Surrogate-model predictions for materials that may not exist

ML-r2SCAN+rVV10 gives orthorhombic TiHg2S4 in Pnma (remark: without LO-TO splitting) a maximum zone-center phonon frequency (no LO-TO splitting) of 450 cm⁻¹.

ML-r2SCAN+rVV10 gives the (010) surface of Pu5Se2 in C2/c an electron work function of 3.0 eV.

ML-r2SCAN+rVV10 gives amorphous Pd44Hf37Mg19 oxide (remark: a learned potential made the glass) a ρ of 7.3 g/cm3.

an ML model of a dielectric-dependent hybrid with spin–orbit coupling gives the Ca0.5Pb0.5HfO3/Sr0.5Pb0.5HfO3 heterojunction on PbHf0.75Ti0.25O3(001) (remark: this method failed a lab check) a CBM of Sr0.5Pb0.5HfO3 relative to Ca0.5Pb0.5HfO3 of -0.4 eV.

ML-DFT (r2SCAN) predicts that rhombohedral Ni3MgS4 in R-3m has an ε_s of 18.

ML-hybrid DFT (HSE06) predicts that hafnium-site niobium (Nb_Hf) in tetragonal HfTe3O8 in I-42m (remark: further charges may be stable) has a (+1/0) thermodynamic transition level above the valence band edge of 3.0 eV.

ML-r2SCAN+U and HSE06 gives monoclinic In2FeMnO6 in C2/c a high-frequency relative permittivity of 4.9.

ML-r2SCAN+rVV10 with HSE06 band edges predicts that a zinc-on-mercury antisite (Zn_Hg) in orthorhombic ordered Hg0.5Zn0.5S in Pmn2_1 (in the growth that favours it most) (remark: further charges may be stable) has a formation energy ΔE_f with the Fermi level at the center of the bandgap of -0.1 eV.

ML-r2SCAN+rVV10 with HSE06 band edges predicts that cubic Cr (110) deposited on cubic CeO2 (110) (remark: this method failed a lab check) has an n-SBH of 0.7 eV.

ML-DFT (r2SCAN) predicts that a (001)-oriented tetragonal Ca2K3F7 surface in I4/mmm has a VBM depth below vacuum of 7.0 eV.

ML-DFT (r2SCAN) gives a dilute Al impurity in rhodium metal a heat of solution with respect to the pure elemental solute of -2.0 eV.

ML-r2SCAN+rVV10 gives rhombohedral SrZrGa2O6 in R-3 a predicted band gap of 4.7 eV.

ML-DFT (r2SCAN) gives a crystalline Ti3Ag gate on ZrO2, interfacial oxygen 4.5 nm⁻² (remark: a learned potential made the glass; this method failed a lab check) an eWF of 3.6 eV.

ML-r2SCAN+rVV10 with HSE06 band edges gives tetragonal Sr2Nb5O9 (001) deposited on tetragonal BiOF (001) (remark: this method failed a lab check) an n-SBH of 0.0 eV.

ML-hybrid DFT (HSE06) predicts that the oxygen self-interstitial (O_i) in tetragonal ordered Sr1.5Ca0.5GeO4 in I-42d (remark: further charges may be stable) has a (+1/0) thermodynamic transition level above the valence band edge of 1.1 eV.

ML-r2SCAN+U+rVV10 predicts that monoclinic V6O5F19 in Cm has a predicted band gap of 1.4 eV.